Machine-learning estimates, not calculations

Calculations on Pm-3m SmRh(111) on R-3m SnSb2Te4(0001) with ML-r2SCAN+rVV10 (remark: this method failed a lab check: work of separation) yield a work of separation W_sep of 2.07 J/m2.

Calculations on a film of trigonal Sb₂Te(0001) on tetragonal WSi₂(110) with ML-r2SCAN+rVV10 yield a work of separation W_sep of 1.78 J/m2.

With ML-r2SCAN+rVV10, we obtain for P6/mmm SrAg5(0001) on P6/mmm LaGa2(0001) a work of separation W_sep of 2.05 J/m2.

With ML-r2SCAN+rVV10, we obtain for a film of hexagonal WB₂(0001) on rhombohedral Bi(0001) a work of separation W_sep of 1.56 J/m2.

Calculations on a film of orthorhombic Ni₃B(010) on rhombohedral Ga₂O₃(0001) with ML-r2SCAN+rVV10 (remark: this method failed a lab check: work of separation) yield a work of separation W_sep of 2.65 J/m2.

Calculations on a film of hexagonal YGa₂(10-11) on monoclinic TaAs₂(20-1) with ML-r2SCAN+rVV10 yield a work of separation W_sep of 2.11 J/m2.

With ML-r2SCAN+rVV10, we obtain for a film of monoclinic ZrS₃(001) on cubic BaTe(100) a work of separation W_sep of 0.34 J/m2.

Calculations on P-3m1 Cs2PtC2(10-10) on Fd-3m Ge(110) with ML-r2SCAN+rVV10 yield a work of separation W_sep of 0.44 J/m2.

With ML-r2SCAN+rVV10, we obtain for a film of orthorhombic TiGe₂(111) on tetragonal WSi₂(110) a work of separation W_sep of 2.46 J/m2.

Calculations on the ZnTiO₃(0001)–Ce(001) interface with ML-r2SCAN+rVV10 (remark: this method failed a lab check: a work of adhesion's change between two substrates) yield a work of separation W_sep of 2.39 J/m2.

With ML-r2SCAN+rVV10, we obtain for a film of hexagonal Cd(0001) on rhombohedral SbI₃(0001) (remark: this method failed a lab check: work of separation) a work of separation W_sep of 0.35 J/m2.

Calculations on a film of monoclinic Sr₂Ru₃O₁₀(10-1) on orthorhombic SiS₂(110) with ML-r2SCAN+rVV10 (remark: this method failed a lab check: work of separation) yield a work of separation W_sep of 0.27 J/m2.

With ML-r2SCAN+rVV10, we obtain for a film of cubic CoSi₂(110) on tetragonal Cu₂CdSnS₄(001) (remark: this method failed a lab check: work of separation) a work of separation W_sep of 0.9 J/m2.

Calculations on a film of hexagonal BN(0001) on orthorhombic BaSi₂O₅(100) with ML-r2SCAN+rVV10 yield a work of separation W_sep of 0.3 J/m2.

With ML-r2SCAN+rVV10, we obtain for a film of fluorite-type NiSi₂(111) on cubic LiZn(111) a work of separation W_sep of 1.7 J/m2.

With ML-r2SCAN+rVV10, we obtain for R-3m Sr2NBr(0001) on C2/c BiO2(111) a work of separation W_sep of 0.8 J/m2.